Machine-learning estimates, not calculations

4H-SiC (P63mc), Sb_Si-Ti_Si complex by ML-predicted HSE06 => binding energy (positive if they attract) (Sb_Si(+1) + Ti_Si(-1) → Sb_Si–Ti_Si(0)) 0.48 eV
2H-AlN, nearest-neighbor pair of silicon substituting for aluminum and a P_Al substitution by ML-estimated HSE06 => association energy for P_Al(0) + Si_Al(+1) → P_Al–Si_Al(+1) 0.39 eV
silicon, F_i interstitial next to an extra, interstitial Fe atom by estimated HSE06 => binding energy (positive if they attract) (between neutral defects) 1.26 eV
zinc-blende AlAs (F-43m), Mo substituting for Al and Cu at a site normally held by Al on neighbouring sites by ML-predicted HSE06 => binding energy (positive if they attract) (Fermi level at the conduction band's bottom) -0.11 eV
2H-MoS2, nearest-neighbor pair of Se substituting for S and a Be atom occupying a Mo site by ML-HSE06 => pair binding energy at total charge 0 0.29 eV
monoclinic HfO2, complex of substitutional Cu on the Hf sublattice and F substituting for O by surrogate HSE06 => binding energy of the complex formed via Cu_Hf(-1) + F_O(+1) → Cu_Hf–F_O(0) 0.82 eV
monoclinic ZrO2 (P21/c), one Y atom in place of a host Zr atom with an interstitial Cl atom as its nearest neighbour by ML-estimated HSE06 => equilibrium binding energy at the host's own trapped hole's level 0.76 eV
β-Si3N4, nearest-neighbour pair of B substituting for Si and a single Mn interstitial by surrogate HSE06 => binding energy with pair and constituents neutral 3.8 eV
wurtzite ZnO, complex of carbon on the zinc site and substitutional sulfur on the oxygen sublattice by ML-predicted HSE06 => stabilization energy of the pair in C_Zn(0) + S_O(0) → C_Zn–S_O(0) 1.13 eV
diamond-cubic Ge (Fd-3m), nearest-neighbor pair of I in place of one Ge atom and Al in place of one Ge atom by ML-HSE06 => pair binding energy (Al_Ge(-1) + I_Ge(+2) → Al_Ge–I_Ge(+1)) 1.05 eV
zinc-blende GaSb, Al at a site normally held by Ga in the first coordination shell of a vacancy left by a missing Ga atom by surrogate HSE06 => binding energy of the neutral pair 0.07 eV
diamond (C), nearest-neighbor pair of a Mn_i interstitial and a S atom occupying a C site by surrogate HSE06 => energy released by the reaction S_C(0) + Mn_i(+1) → S_C–Mn_i(+1) 2.45 eV
SiGe, ordered as zinc blende (the real alloy is random), N on Ge's site next to interstitial N by ML-predicted HSE06 => binding energy in the neutral charge state 1.88 eV
InGaZnO4 (P2/m), Y replacing a Ga atom paired with Zn replacing a Ga atom, an ordered alloy by ML-predicted HSE06 => energy lowering upon pairing, Y_Ga(+1) + Zn_Ga(0) → Y_Ga–Zn_Ga(+1) 0.27 eV
α-quartz SiO2 (P3221), nearest-neighbor pair of potassium replacing a silicon atom and a Ge_Si substitution by surrogate HSE06 => binding energy (positive if they attract) (Ge_Si(0) + K_Si(-2) → Ge_Si–K_Si(-2)) 0.26 eV
bulk 2H-WS2, nearest-neighbour configuration of the Cl_S substitutional defect and one Ga atom in place of a host W atom by ML-HSE06 => equilibrium binding energy at the conduction band's bottom 1.64 eV
zinc-blende InP (F-43m), Ta at a site normally held by In adjacent to substitutional Se on the P site by estimated HSE06 => energy gain upon Se_P(+1) + Ta_In(0) → Se_P–Ta_In(+1) 0.3 eV
bixbyite In2O3 (Ia-3), B_In substitutional defect paired with one Co atom in an interstitial position at nearest-neighbour distance by ML-HSE06 => binding energy associated with B_In(0) + Co_i(+3) → B_In–Co_i(+3) 1.46 eV
HfZrO4 (Pc), B_Hf-In_Hf pair, an ordered alloy by estimated HSE06 => binding energy (attraction positive) for B_Hf(-1) + In_Hf(-1) → B_Hf–In_Hf(-2) 0.16 eV
zinc-blende GaAs, La_Ga substitutional defect in the first coordination shell of H at an interstitial site by surrogate HSE06 => binding energy associated with La_Ga(0) + H_i(+1) → La_Ga–H_i(+1) 0.36 eV
fluorite CeO2, Y replacing a Ce atom next to interstitial H by ML-HSE06 => E_B (neutral) 3.12 eV
hexagonal GaN, Mo on Ga's site next to interstitial H by ML-estimated HSE06 => binding energy associated with Mo_Ga(0) + H_i(+1) → Mo_Ga–H_i(+1) 0.77 eV
In0.5Ga0.5As, with In and Ga in alternate (001) planes (the real alloy is mostly random), substitutional boron on the gallium sublattice paired with fluorine substituting for arsenic by surrogate HSE06 => stabilization energy of the pair in B_Ga(0) + F_As(0) → B_Ga–F_As(0) 0.37 eV
zinc-blende ZnSe (F-43m), nearest-neighbour pair of a vacancy on the Zn sublattice and substitutional Mo on the Zn site by ML-HSE06 => binding energy for E_F pinned at mid-gap 0.99 eV
h-BN (P63/mmc), C occupying one N site with an extra Cl atom between lattice sites as its nearest neighbour by ML-estimated HSE06 => binding energy of the pair in charge state 0 2.88 eV
rutile SnO2 (P42/mnm), one Sn atom in an interstitial position and the Ba_Sn substitutional defect side by side by estimated HSE06 => stabilization energy of the pair in Ba_Sn(-2) + Sn_i(+2) → Ba_Sn–Sn_i(0) 2.49 eV
zircon (ZrSiO4), nearest-neighbour configuration of one Ti atom in place of a host Zr atom and the Na-on-Si substitution by ML-HSE06 => binding energy (positive if they attract) (Na_Si(-2) + Ti_Zr(0) → Na_Si–Ti_Zr(-2)) 0.88 eV
rutile GeO2 (P42/mnm), W_Ge-Be_i pair by ML-HSE06 => binding energy (attraction positive) for W_Ge(0) + Be_i(+2) + e⁻ → W_Ge–Be_i(+1) 0.8 eV
anatase TiO2, substitutional Ta on the Ti site and interstitial H on neighbouring sites by ML-predicted HSE06 => charge-conserving binding energy for Ta_Ti(+1) + H_i(+1) → Ta_Ti–H_i(+2) -0.15 eV
bulk 2H-WSe2, Hf on W's site next to P on Se's site by surrogate HSE06 => binding energy at E_F = mid-gap -0.58 eV
zinc-blende BAs, S_As substitution beside La at a B site by estimated HSE06 => neutral-state association energy 0.89 eV
bixbyite Y2O3, extra Mn atom between lattice sites paired with a vacancy left by a missing O atom at nearest-neighbour distance by surrogate HSE06 => pair binding energy (v_O(+2) + Mn_i(+3) → v_O–Mn_i(+5)) -1.52 eV